Within ML-r2SCAN, a-AlSiZrBON (14.6 at.% Al, 14.6 at.% Si, 5.9 at.% Zr, 4.3 at.% B, 43 at.% O and 17.6 at.% N) (remark: a learned potential made the glass) is found to have a zero-frequency dielectric constant of 9.0. amorphous Hf48H33C19 at 1.937 g/cm³ was studied in ML-r2SCAN (remark: a learned potential made the glass), where its zero-frequency dielectric constant equals 15.6. Within ML-r2SCAN, amorphous silicon aluminum phosphorus oxide (Al/(Si+Al+P) = 0.26, P/(Si+Al+P) = 0.13) (remark: a learned potential made the glass) is found to have a zero-frequency dielectric constant of 4.35. Within ML-r2SCAN, amorphous hafnium lanthanum phosphorus magnesium oxide (La/(Hf+La+P+Mg) = 0.3, P/(Hf+La+P+Mg) = 0.25, Mg/(Hf+La+P+Mg) = 0.15) (remark: a learned potential made the glass) is found to have a zero-frequency dielectric constant of 14.9. Within ML-r2SCAN, amorphous Si73Al18Ti9 oxide (remark: a learned potential made the glass) is found to have a zero-frequency dielectric constant of 4.81. a-Te-Si-Ge-Sb (7 at.% Si, 6 at.% Ge and 6 at.% Sb, balance Te) was studied in ML-r2SCAN (remark: a learned potential made the glass), where its zero-frequency dielectric constant equals 29.1. amorphous tin silicon tungsten oxide (Sn0.77Si0.17W0.06O2.06) was studied in ML-r2SCAN (remark: a learned potential made the glass), where its zero-frequency dielectric constant equals 12.7. Within ML-r2SCAN, amorphous Zn70Ga19In7Si4 oxide (remark: a learned potential made the glass) is found to have a zero-frequency dielectric constant of 12.1. Within ML-r2SCAN, a-AlHfNaLiON (24.4 at.% Al, 12.4 at.% Hf, 6.2 at.% Na, 1.3 at.% Li, 36.8 at.% O and 18.9 at.% N) (remark: a learned potential made the glass) is found to have a zero-frequency dielectric constant of 12.3. Within ML-r2SCAN, amorphous Si71B19O10 at 2.374 g/cm³ (remark: a learned potential made the glass) is found to have a zero-frequency dielectric constant of 17.8. amorphous tungsten zirconium oxide (W0.79Zr0.21O2.79) was studied in ML-r2SCAN (remark: a learned potential made the glass), where its zero-frequency dielectric constant equals 11.7. Within ML-r2SCAN, a-Se-Ge-Sn (20 at.% Ge and 4 at.% Sn, balance Se) (remark: a learned potential made the glass) is found to have a zero-frequency dielectric constant of 8.5. amorphous Te-doped HfO2 (7 cation % Te) was studied in ML-r2SCAN (remark: a learned potential made the glass), where its zero-frequency dielectric constant equals 19.1. Within ML-r2SCAN, amorphous strontium zirconium oxide (Zr/(Sr+Zr) = 0.39) (remark: a learned potential made the glass) is found to have a zero-frequency dielectric constant of 15.9. Within ML-r2SCAN, a-La-Al-O (cation ratio La:Al = 67:33) (remark: a learned potential made the glass) is found to have a zero-frequency dielectric constant of 20.6. Within ML-r2SCAN, amorphous Sn61Al39 oxide (remark: a learned potential made the glass) is found to have a zero-frequency dielectric constant of 12.7. a-Se-S-Sc-Te (29 at.% S, 17 at.% Sc and 16 at.% Te, balance Se) was studied in ML-r2SCAN (remark: a learned potential made the glass), where its zero-frequency dielectric constant equals 17.4. amorphous Ta57Ni22Hf21 oxide was studied in ML-r2SCAN (remark: a learned potential made the glass), where its zero-frequency dielectric constant equals 17.8. amorphous Al70Ga30 oxide was studied in ML-r2SCAN (remark: a learned potential made the glass), where its zero-frequency dielectric constant equals 9.4. amorphous lanthanum boron phosphorus oxide (B/(La+B+P) = 0.34, P/(La+B+P) = 0.22) was studied in ML-r2SCAN (remark: a learned potential made the glass), where its zero-frequency dielectric constant equals 12.7. Within ML-r2SCAN, amorphous boron silicon sodium titanium oxide (Si/(B+Si+Na+Ti) = 0.36, Na/(B+Si+Na+Ti) = 0.19, Ti/(B+Si+Na+Ti) = 0.05) (remark: a learned potential made the glass) is found to have a zero-frequency dielectric constant of 4.94. Within ML-r2SCAN, a-S-Na (12 at.% Na, balance S) (remark: a learned potential made the glass) is found to have a zero-frequency dielectric constant of 5.91. amorphous lutetium silicon oxide (Lu0.85Si0.15O1.575) was studied in ML-r2SCAN (remark: a learned potential made the glass), where its zero-frequency dielectric constant equals 13.7. a-Si0.534C0.466:H (12 at.% H, ρ = 2.535 g/cm³) was studied in ML-r2SCAN (remark: a learned potential made the glass), where its zero-frequency dielectric constant equals 11.2. amorphous indium silicon tin oxide (Si/(In+Si+Sn) = 0.32, Sn/(In+Si+Sn) = 0.06) was studied in ML-r2SCAN (remark: a learned potential made the glass), where its zero-frequency dielectric constant equals 11.7. Within ML-r2SCAN, a-HfWSrON (13.7 at.% Hf, 13.4 at.% W, 7.2 at.% Sr, 48 at.% O and 17.8 at.% N) (remark: a learned potential made the glass) is found to have a zero-frequency dielectric constant of 15.7. amorphous titanium niobium lanthanum oxide (Nb/(Ti+Nb+La) = 0.34, La/(Ti+Nb+La) = 0.27) was studied in ML-r2SCAN (remark: a learned potential made the glass), where its zero-frequency dielectric constant equals 25.9. Within ML-r2SCAN, a-SiHfON (20.5 at.% Si, 16.1 at.% Hf, 43.7 at.% O and 19.7 at.% N) (remark: a learned potential made the glass) is found to have a zero-frequency dielectric constant of 11.3. amorphous Ta55Bi45 oxide was studied in ML-r2SCAN (remark: a learned potential made the glass), where its zero-frequency dielectric constant equals 24.9. a-SiZrON (34 at.% Si, 3 at.% Zr, 40.9 at.% O and 22 at.% N) was studied in ML-r2SCAN (remark: a learned potential made the glass), where its zero-frequency dielectric constant equals 6.28. Within ML-r2SCAN, amorphous Si88Ir12 oxide (remark: a learned potential made the glass) is found to have a zero-frequency dielectric constant of 4.28. amorphous tin zirconium gallium oxide (Zr/(Sn+Zr+Ga) = 0.29, Ga/(Sn+Zr+Ga) = 0.15) was studied in ML-r2SCAN (remark: a learned potential made the glass), where its zero-frequency dielectric constant equals 16.0.